Neural-network predictions for possibly hypothetical materials.

## amorphous Al70Si30 oxynitride with 14% N
ML-r2SCAN+rVV10 results
remark: a learned potential made the glass
Young's modulus E: 145 GPa

## IrO2(110)–ML GeS interface
ML-r2SCAN+rVV10 with HSE06 band edges results
remark: this method failed a lab check
electron barrier height: 1.40 eV

## Si0.73Ta0.16Ti0.07Y0.04O1.3N0.51 glass
ML-HSE06 results
remark: a learned potential made the glass
estimated energy gap including band tails: 3.34 eV

## R-3c AlF3(01-12) on I4/mcm Mo5Si3(100)
ML-r2SCAN+rVV10 results
remark: this method failed a lab check
W_sep: 0.96 J/m^2

## Ba3Au2Si4 in C2/m
ML-r2SCAN results
plasma energy: 2.86 eV

## monolayer SnS2 on NbC(100)
ML-r2SCAN+rVV10 with HSE06 band edges results
remark: this method failed a lab check
electron barrier height: 0.14 eV

## BaCu8As4 in I4/m
ML-HSE06 results
estimated E_g: 0.00 eV

## Zr65N35 glass (at.%, 2.589 g/cm3)
ML-r2SCAN+rVV10 results
remark: a learned potential made the glass
Young's modulus E: 171 GPa

## Rb2BaGeTe4 in I-42m
ML-r2SCAN+rVV10 results
bulk elastic modulus: 19.6 GPa

## Be2Ga3Fe2Rh3 in P1, (0 1 -1)-oriented surface
ML-PBEsol results
workfunction: 4.77 eV

## film of crystalline AlIr on a-Al2O3
ML-r2SCAN results
remark: a learned potential made the glass; this method failed a lab check
effective metal work function: 4.44 eV

## NaClO4·H2O in C2/c
ML-r2SCAN results
electronic dielectric constant: 2.12

## Ca9Zn9Ni4Pt2 in Cmcm, (0 1 0)-oriented surface
ML-r2SCAN results
workfunction: 2.62 eV

## Au (gold) in Fm-3m, single tungsten impurity atom
ML-r2SCAN results
E_sol relative to the pure solute element: 2.44 eV

## Sn3TeSeS10 in I-43m
ML-r2SCAN+rVV10 results
hole eff. mass: 2.68 m₀

## ScGa3S6 in P3_1
ML-r2SCAN results
bulk elastic modulus: 29.3 GPa